Estimates from a network trained on simulations for real and hypothetical materials (not simulated directly):

formula & symmetry & method & electron effective mass m* [m0] \\
\hline
monoclinic Hg₃Fe₂MoO₉ & No. 12 & ML-r2SCAN+U & 0.81 \\
orthorhombic MnAlCuF₈ & No. 66 & ML-r2SCAN+U & 4.4 \\
CaLa2O2F4 & I4/mmm & ML-r2SCAN+rVV10 & 2.31 \\
C7H10O6 & P21 & ML-r2SCAN+rVV10 & 7.5 \\
monoclinic ordered RbBr₀.₈Cl₀.₂ & No. 14 & ML-r2SCAN+rVV10 & 0.39 \\
NaHg2GaTe4 & I-42m & ML-r2SCAN+rVV10 & 0.080 \\
triclinic C₂₁H₃₄O₄SSi & No. 1 & ML-r2SCAN+rVV10 & 9.6 \\
tetragonal RbAg₂SbS₄ & No. 121 & ML-r2SCAN+rVV10 & 0.267 \\
monoclinic IrSiPo & No. 14 & ML-DFT (r2SCAN) & 0.50 \\
monoclinic LaV₃O₆ & No. 12 & ML-r2SCAN+U & 8.3 \\
tetragonal ordered InAs₀.₂P₀.₈ & No. 82 & ML-r2SCAN+rVV10 & 0.070 \\
K2YF5 & Pnma & ML-r2SCAN+U+rVV10 & 0.58 \\
triclinic TlFeSbCl₆ & No. 1 & ML-r2SCAN+U & 7.1 \\
triclinic C₁₃H₁₀N₂O₃ & No. 2 & ML-r2SCAN+rVV10 & 7.0 \\
orthorhombic C₆H₅AgN₂O₂S & No. 19 & ML-r2SCAN+rVV10 & 6.1 \\
olivine-type Ca₂GeS₄ & - & ML-r2SCAN+rVV10 & 1.08 \\